Crystal  Method  Remark  Work of separation [J/m²]
InSb (110) [F-43m]/SrTiO3 (110) [Pm-3m], lattice match 2  ML-r2SCAN+rVV10  this method failed a lab check  0.48
NaN3 (01-12) [R-3m]/BiVO4 (010) [C2/c]  ML-r2SCAN+rVV10  this method failed a lab check  0.56
P63/mmc WB2(10-12) on Ibam Ba2ZnAs2(110)  ML-r2SCAN+rVV10  this method failed a lab check  1.32
Li (110) [Im-3m]/GeO2 (110) [P42/mnm]  ML-r2SCAN+rVV10  this method failed a lab check  2.69
SrF2 (110) [Fm-3m]/Sb2Te (0001) [P-3m1]  ML-r2SCAN+rVV10  this method failed a lab check  0.29
HfO2 (110) [Pca21]/GeSb2Te4 (0001) [R-3m]  ML-r2SCAN+rVV10  this method failed a lab check  0.47
Li (111) [Im-3m]/AlN (11-20) [P63mc], lattice match 3  ML-r2SCAN+rVV10  this method failed a lab check  1.55
TiTc (110) [Pm-3m]/HgCdTe2 (100) [P-4m2] [zincblende (110)]  ML-r2SCAN+rVV10  this method failed a lab check  2.20
PbS (100) [Fm-3m]/BaPdS2 (010) [Cmcm]  ML-r2SCAN+rVV10  this method failed a lab check  0.55
NiSi (011) [Pnma]/BaZrO3 (100) [Pm-3m]  ML-r2SCAN+rVV10  this method failed a lab check  1.68
Ti (0001) [P63/mmc]/SiO2 (100) [P41212]  ML-r2SCAN+rVV10  this method failed a lab check  3.66
P21/m V2O5(001) on Immm Ti3B4(001), fit 2  ML-r2SCAN+rVV10  this method failed a lab check  3.75
Sr3V2O8 (01-12) [R-3m]/ZnAl2Se4 (100) [I-4]  ML-r2SCAN+rVV10  this method failed a lab check  0.45
InGa3N4 (010) [Cm] [wurtzite (11-20)]/Er2O2Se (0001) [P-3m1]  ML-r2SCAN+rVV10  this method failed a lab check  1.69
Ca2Al2O5 (010) [Ima2]/ZrO2 (110) [Fm-3m], lattice match 2  ML-r2SCAN+rVV10  this method failed a lab check  2.17
P63/mmc Zn(0001) on Fm-3m SrSe(100)  ML-r2SCAN+rVV10  this method failed a lab check  0.59